Task: estimate the ML-r2SCAN result for B14FeIrTa6Zn2 (F-43m, #216).
Answer: predicted E_g 0.00 eV

Q: What does ML-r2SCAN give for Ba2GaNbO6 (Fm-3m)?
A: The effective hole mass is 2.03 mₑ.

Task: estimate the ML-r2SCAN+rVV10 result for the cubic TmAu(110)/orthorhombic silver metagermanate (011) interface (remark: this method failed a lab check).
Answer: work of separation 3.49 J m⁻²

Q: What does ML-r2SCAN+rVV10 give for Pmmn TaNi3(010) on I4/mmm Rb2HgO2(001) (remark: this method failed a lab check)?
A: The work of separation is 1.54 J m⁻².